These notes report only estimates from a machine-learned model of what the named methods would give, not calculations or measurements. Some random noise has been added.

The ML-estimated hybrid DFT (HSE06) prediction for the capture energy (drop in energy on adding one neutral interstitial to the neutral cluster) of the Ti_i defect held at a vacancy whose nearest neighbours include one Al in diamond cubic silicon is about 2.1 eV.
ML-estimated hybrid DFT (HSE06) | Be on Si's site next to Sc on Si's site in zinc-blende SiGe (F-43m, an ordered alloy) | pairing energy for neutral pair from neutral constituents (> 0 is attractive) | 0.76 eV
The short answer is that the ML-estimated hybrid DFT (HSE06) pair binding energy (positive means attraction) for neutral defects for the selenium-nickel pair (Se<sub>O</sub>–Ni<sub>i</sub>) in cubic Y<sub>2</sub>O<sub>3</sub> (Ia-3) is about 0.68 eV.
The E_bind (isolated defects minus complex) for neutral pair from neutral constituents that ML-estimated hybrid DFT (HSE06) assigns to Ni on Ge's site next to interstitial Na in zinc-blende SiGe (F-43m, an ordered alloy) is 1.05 eV.
Based on ML-estimated hybrid DFT (HSE06), the association energy (positive means attraction) for neutral pair from neutral constituents for the (O_P + Hf_Ga) complex in zincblende GaP is estimated at about 1.2 eV.
The entry for Sb on O's site next to interstitial Al in theta-Al2O3 (C2/m) records the ML-estimated hybrid DFT (HSE06) E_bind for neutral pair from neutral constituents (> 0 is attractive) as 3.2 eV.
Next is the complex formed by Li incorporated on the Sc sublattice and a Sc self-interstitial (Li_Sc–Scᵢ) in cubic scandium(III) oxide (Ia3̄, #206), where ML-estimated hybrid DFT (HSE06) puts the E_bind (energy cost of separating the pair) for neutral defects at 6.92 eV.
At the ML-estimated r2SCAN+rVV10 level, the relaxed separation work for a layer of Mo(110) on a substrate of VB(101) with S at a dose of 8.1e14 cm^-2 sandwiched between them (remark: this method has passed no lab check, and failed one on pairs that react) is 1.5 J m⁻².
Within ML-estimated hybrid DFT (HSE06), the complex binding energy for neutral pair from neutral constituents (energy cost of separating the pair) for the Cᵢ-Be_{Ge} associate in zinc-blende Si₀.₅Ge₀.₅ (F4̄3m, long-range-ordered alloy) comes to 2.3 eV.
Density functional theory with ML-estimated DFT (r2SCAN) puts the energy of segregation (dopant at the optimal interface site minus dopant in the semiconductor) for the Ti2In5 (relaxed from COD 7222709)/Si(111) heterointerface hosting the Ru interstitial (remark: an idealized interface) at -2.3 eV.
The ML-estimated DFT (r2SCAN) number for the segregation energy (dopant energy at the best interface site minus that inside the semiconductor) of Te occupying one Si site at the junction of CuSe2 and Si(001) (remark: an idealized interface) is -0.85 eV.
Checked the ML-estimated hybrid DFT (HSE06) binding energy of the complex for neutral pair from neutral constituents (isolated defects minus complex) for S at a substitutional site complexed with Na at a substitutional site in diamond (C) and got 5.9 eV.
Method: ML-estimated hybrid DFT (HSE06); property: binding energy of the complex for neutral pair from neutral constituents (energy released on pairing); structure: a nickel–nickel defect pair (Ni<sub>Cd</sub>–Ni<sub>i</sub>) in cubic cadmium telluride; value: 1.0 eV.
